Rough figures, taken from calculations and perturbed at random.

The table lists the approximate HSE06 (6+/4+) CTL below the CBM for an Al–S defect pair (AlGa–SO) in monoclinic gallium oxide (remark: Al_Ga–S_O(+6) can rearrange into a lower defect; Al_Ga–S_O(+6) may not be converged; the host may rearrange around Al_Ga–S_O(+4); the host may rearrange around Al_Ga–S_O(+6)) as 3.20 eV.
For a molybdenum–sulfur divacancy (VMo–VS) in 2H-molybdenum disulfide, we find the approximate HSE06 pair binding energy (Fermi energy at the valence band edge, energy cost of separating the pair) to be about 2.27 eV.
Density functional theory with approximate HSE06 puts the (1+/0) CTL above the VBM for a Zn–vacancy defect pair (ZnAl–VN) in 2H-aluminum nitride at 1.7 eV.
For a Ti3AlC2/AlN (0001) stack (remark: this method failed its lab check), the Schottky barrier Φp expected from approximate r²SCAN with HSE06 band edges is 2.7 eV.
What does approximate r²SCAN+rVV10 with HSE06 band edges give for the Schottky barrier Φn of a cubic HoTe (100) contact to monoclinic V2O5 (001) (remark: this method failed a lab check: a barrier's change between two metals on one substrate; 4f levels left out)? about 0.06 eV.
The approximate r²SCAN functional places the upper limit of the migration energy for three-dimensional diffusion for diffusion of interstitial Pt in orthorhombic yttrium fluoride (+2 charge state) at about 1.6 eV.
With exchange and correlation described by approximate r²SCAN+rVV10 with HSE06 band edges, the valence band step from SbI3 to SnS for a SbI3/SnS van der Waals heterostructure (remark: this method failed a lab check: barrier for holes) is 1.58 eV.
The value we adopt for the approximate r²SCAN+rVV10 with HSE06 band edges conduction band step from ZrNCl to BiOCl of BiOCl on ZrNCl is about -0.30 eV.
System: a hexagonal InGaO3 (11-20)/orthorhombic SiSe2 (010) stack; functional: approximate r²SCAN+rVV10; ideal work of separation: 0.40 J m-2.
Property: (0/1−) CTL above the VBM; system: Al on Ga's site next to Mn on Ga's site in wurtzite GaN (P63mc); approximate r²SCAN value: 2.11 eV.
